Estimates only: a machine-learned model predicted what each named method would give, and no value below is a calculation or measurement. Some random noise has been added.

What does surrogate r²SCAN give for the film-substrate work of separation (including relaxation, with the impurity remaining on the surface where it is more stable) of the Bi(0001)/ZrSiO4(101) boundary decorated with 4.1 atoms of carbon per square nanometre (remark: not checked against measurements)? about 0.5 J m-2.
Note that the surrogate r²SCAN relaxed adhesion energy (work per area to split the interface, minimized over which surface keeps the impurity) for Bi(0001) deposited over oxygen impurities at 1.3e15 cm⁻² on baddeleyite-type ZrO2(001) (remark: not checked against measurements) is 0.1 J m-2.
The short answer is that the surrogate r2SCAN+rVV10 interfacial work of separation for the In(101)/BaF2(111) stack with carbon at a dose of 6.1e14 cm^-2 between the layers (remark: this method failed a lab check: a work of adhesion's change between two substrates) is 0.62 J m-2.
Based on surrogate r²SCAN, the work of separation for a film of Rh(111) on MgO(110) with a sheet density of 4.8e14 silicon atoms per cm² at the interface (remark: not checked against measurements) is estimated at 2.3 J m-2.
We consider an overlayer of Tl(0001) on Ti-terminated Ti2AlC(0001) with nitrogen at an areal density of 6.9 nm^-2 at the buried interface (remark: not checked against measurements), for which the surrogate r²SCAN relaxed work of separation is about 0.87 J m-2.
The surrogate r²SCAN data give the work of separation (relaxed, with the impurity staying on whichever surface gives the lower energy) for Ta(110) on tetragonal zirconia-type ZrO2(101) with carbon at a coverage of 3/4 ML where the two meet (remark: not checked against measurements) as about 0.1 J m-2.
Within surrogate r2SCAN+rVV10, the relaxed adhesion energy (work per area to split the interface, minimized over which surface keeps the impurity) for AgMg(110) on Si-terminated Ti3SiC2(0001) with an amount of hydrogen equivalent to 0.58 ML trapped beneath the film (remark: this method has passed no lab check, and failed one on pairs that react) comes to 1.28 J m-2.
Note on Au(001) on C-terminated WC(0001) with 11.4 atoms/nm² of carbon between them (remark: not checked against measurements): relaxed separation work with surrogate r²SCAN is 0.2 J m-2.
The surrogate r²SCAN result for the film-substrate work of separation (including relaxation, with the impurity remaining on the surface where it is more stable) of the interface between V(110) and LaInO3(100) containing 1.4e15 hydrogen atoms per square centimetre (remark: not checked against measurements) is about 1.4 J m-2.
For the Ag(111)/Pd2Si(11-21) interface after the addition of 8.5e14 chlorine atoms per square centimetre (remark: not checked against measurements), we find the surrogate r²SCAN separation energy per unit area (after relaxation, impurity kept on the side that minimizes the energy) to be about 0.4 J m-2.
